Mn2Pt6P in No. 225, Va_{Mn}^{×}, manganese-rich environment by ML-r2SCAN meta-GGA => energy of formation 2.09 eV
PdNi in No. 194, Va_{Ni}^{×}, nickel-rich environment by ML-r2SCAN meta-GGA => energy of formation 0.99 eV
Fe3O4 in P42/mbc, neutral Fe vacancy, Fe-rich by ML-r2SCAN meta-GGA => energy of formation 2.35 eV
TaGa4SiNO9 in No. 1, Va_{N}^{×}, nitrogen-rich environment by ML-r2SCAN meta-GGA => energy of formation 3.68 eV
Ba3V4O13 in No. 15, Va_{V}^{×}, vanadium-rich environment by ML-r2SCAN meta-GGA => energy of formation 11.34 eV
NaAg2PS4 in No. 121, Va_{Ag}^{×}, silver-rich environment by ML-r2SCAN meta-GGA => energy of formation 0.44 eV
Cr2RhN in R3m, neutral N vacancy, N-rich by ML-r2SCAN meta-GGA => energy of formation 2.38 eV
Ag3In17S27 in No. 1, Va_{S}^{×}, sulfur-rich environment by ML-r2SCAN+rVV10 => energy of formation 1.52 eV
Ge2Nb2O7 in No. 4, Va_{Nb}^{×}, niobium-rich environment by ML-r2SCAN meta-GGA => energy of formation 9.07 eV
HgSrTi2O6 in No. 107, Va_{O}^{×}, oxygen-rich environment by ML-r2SCAN meta-GGA => energy of formation 2.59 eV
BaRh2Sn2 in No. 129, Va_{Ba}^{×}, barium-rich environment by ML-r2SCAN meta-GGA => energy of formation 3.67 eV
Rb2Os3O5N7 in No. 15, Va_{O}^{×}, oxygen-rich environment by ML-r2SCAN meta-GGA => energy of formation 3.48 eV
Nb2Ga3 in No. 156, Va_{Nb}^{×}, niobium-rich environment by ML-r2SCAN meta-GGA => energy of formation 1.11 eV
PrY7O12 in No. 24, Va_{Y}^{×}, yttrium-rich environment by ML-r2SCAN meta-GGA => energy of formation 13.74 eV
Mg2Au in No. 129, Va_{Mg}^{×}, magnesium-rich environment by ML-r2SCAN meta-GGA => energy of formation 0.93 eV
SrCaSnN in No. 63, Va_{N}^{×}, nitrogen-rich environment by ML-r2SCAN meta-GGA => energy of formation 1.04 eV
Zr4GaP3 in No. 2, Va_{P}^{×}, phosphorus-rich environment by ML-r2SCAN meta-GGA => energy of formation 3.84 eV
Mn14S5 in Pnma, neutral Mn vacancy, Mn-rich by ML-r2SCAN meta-GGA => energy of formation 0.14 eV
NaSn4S8 in No. 12, Va_{Sn}^{×}, tin-rich environment by ML-r2SCAN meta-GGA => energy of formation 0.94 eV
Lu2ZrN2 in No. 71, Va_{N}^{×}, nitrogen-rich environment by ML-r2SCAN meta-GGA => energy of formation 4.50 eV
AgCd26Se26Cl in No. 216, Va_{Cl}^{×}, chlorine-rich environment by ML-r2SCAN meta-GGA => energy of formation 2.84 eV
C9H18N2O3S in No. 2, Va_{O}^{×}, oxygen-rich environment by ML-r2SCAN+rVV10 => energy of formation 2.29 eV
SrCuSn in No. 194, Va_{Sn}^{×}, tin-rich environment by ML-r2SCAN meta-GGA => energy of formation 2.00 eV
Nd10Cu3Bi2Pt in No. 140, Va_{Bi}^{×}, bismuth-rich environment by ML-r2SCAN meta-GGA => energy of formation 3.76 eV